Predictions of a model fitted to DFT for real and hypothetical materials.

ML-r²SCAN predicts that the beryllium–tellurium anti-site defect pair in tetragonal Be5Te3Se2 (I-4m2) (charge: 0) has an energy to exchange two nearby atoms of 8.4 eV.

ML-r²SCAN gives Co and Si on each other's sites in CoSiO3 (Cmce) (charge: 0) an energy to exchange two nearby atoms of 2.8 eV.

ML-r²SCAN predicts that the tantalum–antimony anti-site defect pair in orthorhombic Ta3Sb (Immm) (charge: 0) has an energy to exchange two nearby atoms of 1.9 eV.

ML-r²SCAN+rVV10 gives the magnesium–cadmium anti-site defect pair in cubic Mg3CdSe4 (P-43m) (charge: 0) an energy to exchange two nearby atoms of 0.0 eV.

ML-r²SCAN gives the magnesium–aluminum anti-site defect pair in orthorhombic Mg2AlN (Cmcm) (charge: 0) an energy to exchange two nearby atoms of 0.8 eV.

ML-r²SCAN predicts that the boron–silicon anti-site defect pair in tetragonal V5SiB2 (I4/mcm) (charge: 0) has an energy to exchange two nearby atoms of 2.2 eV.

ML-r²SCAN gives Bi and Nb on each other's sites in BiNbO4 (P-1) (charge: 0) an energy to exchange two nearby atoms of 1.9 eV.

ML-r²SCAN predicts that the gallium–molybdenum anti-site defect pair in triclinic GaMo3N5 (P1) (charge: 0) has an energy to exchange two nearby atoms of 2.9 eV.

ML-r²SCAN+rVV10 gives the cadmium–yttrium anti-site defect pair in tetragonal La2CdYBi4 (I-4m2) (charge: 0) an energy to exchange two nearby atoms of 1.3 eV.

ML-r²SCAN gives the promethium–iridium anti-site defect pair in monoclinic PmMgIr (P21/m) (charge: 0) an energy to exchange two nearby atoms of 3.7 eV.

ML-r²SCAN+rVV10 gives the gold–lead anti-site defect pair in tetragonal Bi3Pb9Au3Se5S10 (P422) (charge: 0) an energy to exchange two nearby atoms of 0.7 eV.

ML-r²SCAN+rVV10 gives Sn and Se on each other's sites in SnSe2 (R-3m) (charge: 0) an energy to exchange two nearby atoms of 3.3 eV.

ML-r²SCAN predicts that Fe and Zn on each other's sites in Fe3ZnO (Pm-3m) (charge: 0) has an energy to exchange two nearby atoms of 0.9 eV.

ML-r²SCAN+rVV10 predicts that the gallium–antimony anti-site defect pair in cubic GaSb (F-43m) (charge: 0) has an energy to exchange two nearby atoms of 1.4 eV.

ML-r²SCAN predicts that the yttrium–vanadium anti-site defect pair in hexagonal VY2 (P6/mmm) (charge: 0) has an energy to exchange two nearby atoms of 1.5 eV.

ML-r²SCAN+rVV10 predicts that the silver–cadmium anti-site defect pair in tetragonal Ag2CdGeTe4 (I-42m) (charge: 0) has an energy to exchange two nearby atoms of 0.1 eV.